According to ML-HSE06, tetragonal Mg2AsH in No. 122 has an electronic part of the relative permittivity (εel) of 6.32.
According to ML-r2SCAN, monoclinic BaTb2O4 in No. 12 has an electron effective mass m* of 0.74 m_e.
At the ML-r²SCAN+rVV10 level, amorphous Al72B25Zr3 oxynitride with 23% N (remark: a learned potential made the glass) shows an energy of formation ΔEf of -2.60 eV/atom.
According to ML-r²SCAN with HSE06 band edges, ZrIr2 on ZnTe(110) (remark: this method failed a lab check) has an n-type SBH of 0.92 eV.
At the ML-r2SCAN level, amorphous Ge44As14Te42 (remark: a learned potential made the glass) shows a zero-frequency dielectric constant of 27.3.
At the ML-HSE06 level, orthorhombic PdAlF7 in No. 20 shows a predicted E_gap of 2.99 eV.
At the ML-r²SCAN with HSE06's shift level, amorphous Si–Hf–Y–O (29 at.% Si, 2.4 at.% Hf, 2.4 at.% Y and 66.3 at.% O) (remark: a learned potential made the glass; this method failed a lab check) shows a predicted Tauc band gap of 6.61 eV.
At the ML-r²SCAN with HSE06's shift level, amorphous Zr–Sr–Y–O (21.1 at.% Zr, 9.8 at.% Sr, 6.8 at.% Y and 62.3 at.% O) (remark: a learned potential made the glass; this method failed a lab check) shows a predicted Tauc band gap of 5.26 eV.
According to ML-r2SCAN, a (310) slab of cubic Ti4Nb3Sn in No. 229 has a surface energy of 2.02 J/m².
At the ML-r²SCAN+rVV10 level, amorphous Sb28Se61Te11 (remark: a learned potential made the glass) shows an energy of formation ΔEf of -0.09 eV/atom.
At the ML-r²SCAN+rVV10 level, tetragonal CdZnGeS4 in No. 82 (remark: without LO-TO splitting) shows a top zone-centre optical mode of 388 cm-1.
At the ML-r²SCAN+rVV10 with HSE06 band edges level, hexagonal Ti(0001) on top of tetragonal BaTiO3(100) (remark: this method failed a lab check) shows an n-type SBH of 0.08 eV.
According to ML-HSE06, a V_Se center in tetragonal Nd4Si2O7Se3 in No. 141 (remark: further charges may be stable; 4f levels left out) has a charge-state transition level (+/0) referenced to the VBM of 2.94 eV.
According to ML-r²SCAN+rVV10, a (0001) slab of rhombohedral LiPN2 in No. 166 has an E_vac − E_VBM of 3.68 eV.
At the ML-r²SCAN+rVV10 level, amorphous Ta–Al–Zr–Zn–O (19.4 at.% Ta, 7.4 at.% Al, 2.6 at.% Zr, 2.9 at.% Zn and 67.7 at.% O) (remark: a learned potential made the glass) shows a Young modulus of 102 GPa.
According to ML-r2SCAN, monoclinic LiNb3O8 in No. 14 has a hole eff. mass of 5.0 m_e.